trigonal BaZn₉Cu₁₅Pd₅ (P31m, no. 157) by ML-r2SCAN → ΘD 270 K
monoclinic Ca₂Cu₃Sn (Cm, no. 8) by ML-r2SCAN → ΘD 285 K
orthorhombic Ta₃PtRh₄ (Amm2, no. 38) by ML-r2SCAN → ΘD 336 K
tetragonal LaRuAl₄Ge₂ (P4/mmm, no. 123) by ML-r2SCAN → ΘD 394 K
trigonal Sn₃Te₂Se (P-3m1, no. 164) by ML-r²SCAN+rVV10 → ΘD 240 K
trigonal dilithium selenide (P-3m1, no. 164) by ML-r²SCAN+rVV10 → ΘD 364 K
rhombohedral Rb₃MnCrO₈ (R3m, no. 160) by ML-r2SCAN → ΘD 244 K
Ca3Zn3Ni8 (Fdd2) by ML-r2SCAN → ΘD 361 K
monoclinic ScCoRu₁₁ (C2/m, no. 12) by ML-r2SCAN → ΘD 455 K
orthorhombic La₃TaO₇ (Pnma, no. 62) by ML-r2SCAN → ΘD 403 K
Zr5In2Ni3Rh6Au2 (Pm) by ML-r2SCAN → ΘD 323 K
tetragonal Nb₅Mn₁₀ZnNi₄ (P4/m, no. 83) by ML-r2SCAN → ΘD 426 K
tetragonal ordered Ti₀.₈Zr₀.₂Pt (P4/mmm, no. 123) by ML-r2SCAN → ΘD 342 K
tetragonal Ba₅SnZn₄ (P4/mmm, no. 123) by ML-r2SCAN → ΘD 177 K
orthorhombic GdTaB₄ (Pbam, no. 55) by ML-r2SCAN → ΘD 667 K
monoclinic KNa₆Al₆Sn₂Se₁₃ (P2₁, no. 4) by ML-r2SCAN → ΘD 224 K